As2Se2S in P-1, at 300 K
functional: ML-r²SCAN+rVV10
lattice thermal conductivity (c): 0.89 W/(m K)

Y4SeS5 in C2/m, at 300 K
functional: ML-r²SCAN+rVV10
lattice thermal conductivity (c): 2.88 W/(m K)

Ti₅Na₈O₁₄ in P1̄, #2, at 300 kelvin
functional: ML-r2SCAN
lattice thermal conductivity (c): 2.29 W/(m K)

AgCdAlBeSe₄ in I4̄2m, #121, at 300 kelvin
functional: ML-r²SCAN+rVV10
lattice thermal conductivity (c): 2.10 W/(m K)

YCoKSe₃ in Cmcm, #63, at 300 kelvin
functional: ML-r²SCAN+rVV10
lattice thermal conductivity (c): 1.76 W/(m K)

Sn₅BaTe₆ in C2/m, #12, at 300 kelvin
functional: ML-r²SCAN+rVV10
lattice thermal conductivity (c): 0.70 W/(m K)

MoZnCa₂O₆ in R3, #146, at 300 kelvin
functional: ML-r²SCAN+U
lattice thermal conductivity (c): 2.63 W/(m K)

MnAgBa₂O₄ in P4/mmm, #123, at 300 kelvin
functional: ML-r2SCAN
lattice thermal conductivity (c): 2.52 W/(m K)

CrGa2WN2O4 in R3, at 300 K
functional: ML-r²SCAN+U
lattice thermal conductivity (c): 13.5 W/(m K)

rubidium tetrachloroplatinate (Rb₂PtCl₄) in P4/mmm, #123, at 300 kelvin
functional: ML-r²SCAN+rVV10
lattice thermal conductivity (c): 0.80 W/(m K)

FeBaO₂F in Cmcm, #63, at 300 kelvin
functional: ML-r2SCAN
lattice thermal conductivity (c): 5.0 W/(m K)

PaKCs₂Te₄ in P2/m, #10, at 300 kelvin
functional: ML-r²SCAN+rVV10
lattice thermal conductivity (c): 0.73 W/(m K)

SrTi6O13 in P-1, at 300 K
functional: ML-r2SCAN
lattice thermal conductivity (c): 2.44 W/(m K)

As₂Te₂Se in R3̄m, #166, at 300 kelvin
functional: ML-r²SCAN+rVV10
lattice thermal conductivity (c): 0.55 W/(m K)

NbSr₂N₃ in Cmc2₁, #36, at 300 kelvin
functional: ML-r2SCAN
lattice thermal conductivity (c): 8.2 W/(m K)

Mg₂PbRb₂Te₆ in C2/m, #12, at 300 kelvin
functional: ML-r²SCAN+rVV10
lattice thermal conductivity (c): 0.54 W/(m K)

CdGeSnO₄ in P4₁22, #91, at 300 kelvin
functional: ML-r²SCAN+U
lattice thermal conductivity (c): 2.59 W/(m K)

Ba₄RbSb₃O in I4/mcm, #140, at 300 kelvin
functional: ML-r²SCAN+rVV10
lattice thermal conductivity (c): 1.05 W/(m K)

GaZn₂AgS₄ in I4̄2m, #121, at 300 kelvin
functional: ML-r2SCAN
lattice thermal conductivity (c): 4.5 W/(m K)

BaMo₂O₁₂As₂ in P2₁/c, #14, at 300 kelvin
functional: ML-r2SCAN
lattice thermal conductivity (c): 1.37 W/(m K)

Au3SeSF7 in P21, at 300 K
functional: ML-r²SCAN+rVV10
lattice thermal conductivity (c): 0.71 W/(m K)

NbBe₂N₃ in Cmc2₁, #36, at 300 kelvin
functional: ML-r2SCAN
lattice thermal conductivity (c): 30.6 W/(m K)

MgInEuSe₃ in P2₁/m, #11, at 300 kelvin
functional: ML-r2SCAN
lattice thermal conductivity (c): 0.60 W/(m K)

LaLiS2 in Pna21, at 300 K
functional: ML-r2SCAN
lattice thermal conductivity (c): 1.97 W/(m K)